Estimates, from a fitted model

Columns: ML-estimated mean atomic volume [Å^3]; ML-estimated highest Γ-point phonon frequency [cm⁻¹]; ML-estimated Debye temperature [K]; ML-estimated Young's modulus [GPa]
ScC₈NO₈ = 14.55, 2232, 339, 33.8
Ag2SrGeSe4 = 25.3, 275, 176, 39.7
InCoO₃ = 10.30, 655, 467, 219
Sr3CeAsC3O13 = 13.22, 1479, 416, 97
ordered Rb₀.₅Li₁.₅O = 12.76, 548, 425, 66
Rb₂Zr₂InS₇ = 26.6, 403, 232, 46.3
ZnZrGe₂O₇ = 12.75, 941, 458, 141
FeIO₃ = 14.40, 727, 290, 82
Pbam AlCrB₄ = 8.12, 953, 1037, 446
KTlBr₄ = 35.9, 208, 110, 13.0
Cd₀.₉₇Al₀.₀₃O = 13.05, 363, 334, 120
K₄MgP₂ = 35.4, 406, 228, 20.6
RbB₆H₂OF₆ = 12.67, 2491, 243, 17.8
Na₀.₉₄Li₀.₀₆TcO₄ = 14.15, 932, 285, 35.7
SnRu2C5Br6Te5 = 27.9, 1094, 133, 19.5
P2₁/c PtH₃C₅SNBr = 15.07, 3659, 188, 18.4